A fitted model's guesses for known or invented materials (not simulated directly):

[ML-HSEsol] K₃SiF₃S₂ (I4cm, No. 108): predicted band-gap energy = 4.62 eV
[ML-r²SCAN+rVV10] GeP₂ (R-3m, No. 166): modulus of elasticity in shear = 29.3 GPa
[ML-HSE06] Li₄NiHfO₆(20-1) (C2, No. 5), from the bulk band edges: VBM depth below vacuum = 6.88 eV
[ML-r²SCAN+rVV10] TaC(100) contact to single-layer MoSSe (Se side down): unrelaxed separation energy per unit area = 0.64 J m⁻²
[ML-HSE06+SOC] Al0.875Ga0.125Sb/Zn0.375Cd0.1875Mg0.4375S0.4375Se0.5625 on GaSb(110) (remark: this method failed a lab check): barrier height for electrons going from Al₀.₈₇₅Ga₀.₁₂₅Sb to Zn₀.₃₇₅Cd₀.₁₈₇₅Mg₀.₄₃₇₅S₀.₄₃₇₅Se₀.₅₆₂₅ = -0.87 eV
[ML-HSE06, on the structure from r²SCAN] BaPtO₃ (P6₃mc, No. 186): ε∞ (HSE06) = 4.48
[ML-r2SCAN] Ta₆IrGa(110) (Pm-3, No. 200): vacuum work function = 4.11 eV
[ML-r2SCAN] a-SiO₂/(Y,Dy)Ox/a-HfO₂ (Y:Dy = 75:25 in the interlayer) (remark: a learned potential made the glass; this method failed a lab check; the HfO2 is largely crystalline): ΔVT = -0.390 V